Compound & Symmetry & Theory & Abbe's number \\
\hline
CdHf3O4F6 & Fm-3m & ML-r²SCAN shifted to the HSE06 gap & 60.1 \\
RbMoAt2Br2O & P21/c & ML-r²SCAN+U+rVV10 shifted to the HSE06 gap & 6.25 \\
CaSm$_{2}$Ga$_{2}$O$_{7}$ & #9 & ML-r²SCAN shifted to the HSE06 gap & 45.3 \\
MgZn$_{2}$O$_{5}$ & #63 & ML-r²SCAN+U shifted to the HSE06 gap & 30.3 \\
CsNpV2O8 & C2/m & ML-r²SCAN shifted to the HSE06 gap & 19.7 \\
Ge8H7BrN2 & C2 & ML-r²SCAN+rVV10 shifted to the HSE06 gap & 6.7 \\
CuAsF5 & C2/c & ML-r²SCAN+U shifted to the HSE06 gap & 39.6 \\
Sr$_{3}$VS$_{4}$F$_{3}$ & #146 & ML-r²SCAN shifted to the HSE06 gap & 6.17 \\
Ra$_{2}$CaPd$_{3}$O$_{6}$ & #69 & ML-r²SCAN shifted to the HSE06 gap & 16.4 \\
C$_{16}$H$_{12}$Br$_{2}$N$_{4}$O & #43 & ML-r²SCAN+rVV10 shifted to the HSE06 gap & 18.5 \\
K$_{6}$Ba$_{2}$PaCrOsO$_{12}$ & #225 & ML-r²SCAN shifted to the HSE06 gap with spin–orbit coupling & 17.5 \\
Rb$_{2}$NaAlBr$_{6}$ & #164 & ML-r²SCAN+rVV10 shifted to the HSE06 gap & 35.2 \\
BaCa$_{3}$Se$_{2}$S$_{2}$ & #186 & ML-r²SCAN+rVV10 shifted to the HSE06 gap & 15.7 \\
TlAlNb$_{2}$O$_{8}$ & #12 & ML-r²SCAN shifted to the HSE06 gap & 25.4 \\
Ba$_{3}$Sr$_{7}$H$_{30}$Ru$_{3}$Pt$_{2}$ & #19 & ML-r²SCAN shifted to the HSE06 gap & 15.9 \\
Na$_{6}$Ca$_{3}$Mg$_{3}$Mo$_{2}$Br$_{24}$ & #4 & ML-r²SCAN+U+rVV10 shifted to the HSE06 gap & 23.1 \\
NaCaCrCl$_{6}$ & #149 & ML-r²SCAN+rVV10 shifted to the HSE06 gap & 28.0 \\
Zn$_{2}$IF$_{3}$ & #63 & ML-r²SCAN shifted to the HSE06 gap & 31.5 \\
K$_{4}$Mg$_{3}$Cl$_{10}$ & #139 & ML-r²SCAN+rVV10 shifted to the HSE06 gap & 51.4 \\
FrY(SeO$_{4}$)$_{2}$ & #147 & ML-r²SCAN shifted to the HSE06 gap & 54.8 \\
VSbSe$_{5}$ & #15 & ML-r²SCAN shifted to the HSE06 gap & 7.0 \\
InCu$_{3}$HfS$_{4}$ & #215 & ML-r²SCAN shifted to the HSE06 gap & 9.1 \\
LiTlMnF$_{6}$ & #102 & ML-r²SCAN shifted to the HSE06 gap & 15.2 \\
Cs2TlAlF6 & Fm-3m & ML-r²SCAN shifted to the HSE06 gap & 52.0 \\
Na$_{4}$LiInW$_{3}$O$_{20}$ & #4 & ML-r²SCAN shifted to the HSE06 gap & 36.7 \\
RaThBr$_{6}$ & #51 & ML-r²SCAN+rVV10 shifted to the HSE06 gap & 24.7 \\
Li$_{2}$Mn$_{2}$PO$_{4}$F$_{5}$ & #19 & ML-r²SCAN+U shifted to the HSE06 gap & 24.3 \\
Al23Si23H14O6F14 & P-1 & ML-r²SCAN+rVV10 shifted to the HSE06 gap & 8.7 \\
Rb2PaTaO6 & Imma & ML-r²SCAN shifted to the HSE06 gap & 32.5 \\
Pb$_{5}$ZrSn$_{4}$O$_{15}$ & #35 & ML-r²SCAN shifted to the HSE06 gap & 19.8 \\
Mn$_{5}$Co$_{15}$Pd$_{6}$O$_{32}$ & #55 & ML-r²SCAN+U shifted to the HSE06 gap & 9.3 \\
Mn$_{2}$ZrF$_{8}$·6H$_{2}$O & #15 & ML-r²SCAN+U shifted to the HSE06 gap & 72 \\